{"compound": "nickel(001) coating on nickel germanide (111)", "method": "ML-r²SCAN+rVV10", "equilibrium interface separation d_eq [Å]": 1.7}
{"compound": "La4Zn2CuNiO12", "space_group": "R-3", "method": "ML-r²SCAN+U", "predicted V(dE_g/dV) [eV]": 0.5}
{"compound": "Y3Pa4FeNi8O24", "space_group": "Cc", "method": "ML-r²SCAN+U", "ΔE to next VB (same spin) [eV]": 0.02}
{"compound": "Pa2HfSiN2", "space_group": "Pmmn", "method": "ML-r2SCAN meta-GGA", "theoretical density [g cm⁻³]": 12}